a-Si₀.₅₉La₀.₃₁Sr₀.₁O₁.₇₅
functional: ML-r2SCAN meta-GGA
remark: a learned potential made the glass
predicted E_g including tail states: 4.54 eV

CsKTe (P4/nmm)
functional: ML-r²SCAN+rVV10
average lattice thermal conductivity κ_L at 300 K without isotope scattering (Boltzmann transport equation, r2SCAN): 0.84 W/(m·K)

C₉La₃TiZr₂ (P6/mmm)
functional: ML-DFT (PBEsol)
bulk resistivity at room temperature: 39.3 μΩ-cm

CuAu(101) on Mo2C(101) (ζ-Fe2N structure)
functional: ML-r²SCAN+rVV10
remark: this method failed a lab check
interface separation energy: 2.99 J m⁻²

CrTc2O6 (P42/mnm)
functional: ML-r²SCAN+U
predicted energy band gap: 0.50 eV

Ga₃InO₆ (P1̄), aluminum dopant on an indium site
functional: ML-DD-RSH-CAM
remark: further charges may be stable
acceptor ionization energy (−1/0): 5.45 eV

junction between InSb₀.₁₂₅As₀.₈₇₅ and CdTe on GaSb(001)
functional: ML-HSE06 + SOC
remark: this method failed a lab check
barrier height for holes going from InAs₀.₈₇₅Sb₀.₁₂₅ to CdTe: 0.00 eV

amorphous Li62Sn38 oxide
functional: ML-r²SCAN+rVV10
remark: a learned potential made the glass
mass density (ρ): 4.69 g cm⁻³